Formula, Space group, Case, Theory, Remark, Result
WFe3B4, Imm2, -, ML-r²SCAN, -, E_coh per atom 6.1 eV/atom
cubic TaIr3(110) with a hexagonal WC(11-20) overlayer, -, -, ML-r2SCAN+rVV10, -, work function of WC minus that of TaIr3 0.2 eV
V2CdP2Pt7, I-42d, -, ML-r²SCAN, -, spin-orbit-corrected formation energy per atom -0.5 eV/atom
Y5CoRu4, R3m, -, ML-r²SCAN, -, reflectivity (633 nm) 51 %
CaLa2SbN, P4/mmm, -, ML-r2SCAN+rVV10, -, absorptance averaged over the solar spectrum in the opaque limit 53 %
Ba2SF2, I4/mmm, -, ML-r2SCAN+rVV10, -, lattice vibrational free energy at 200 K 6 meV atom⁻¹
Y4TiN4, I4/m, -, ML-r²SCAN, -, lattice vibrational free energy at 600 K -69 meV atom⁻¹
Al4TcIrAu2, Pca21, -, ML-r2SCAN+rVV10, -, volumetric mass density 11 g/cc
Ni2HAl2, P4/mbm, -, ML-r²SCAN, -, volume-specific absorption cross-section σ_abs/V of a small sphere in H₂O (400–700 nm) 15 μm²/μm³
Mg4CdTe5, P3m1, 300 K, ML-r2SCAN+rVV10, -, frequency at 50% cumulative lattice thermal conductivity 35 cm^-1
In6SbPIr, Amm2, -, ML-r2SCAN+rVV10, -, volume-specific absorption cross-section σ_abs/V of a small sphere in H₂O (400–700 nm) 12 μm²/μm³
trigonal Tm2O2S(0001) covered by α-Al(111), -, -, ML-r2SCAN+rVV10 with HSE06 band edges, this method failed a lab check; 4f levels left out, hole barrier height 3.2 eV
MgZn7O8, Cm, hydrogen interstitial, ML-r2SCAN with HSE06 band edges, further charges may be stable, (+/0) defect level below the bottom of the conduction band 0.0 eV
CaAgInSe3, Cm, -, ML-r²SCAN, -, E_coh per atom 3.5 eV/atom
Ni8Zn2As, Immm, -, ML-r²SCAN, -, volumetric mass density 8.9 g/cc
BaMg11Al, C2/m, -, ML-r²SCAN, -, interband contribution to ε2 at 5 eV 1.1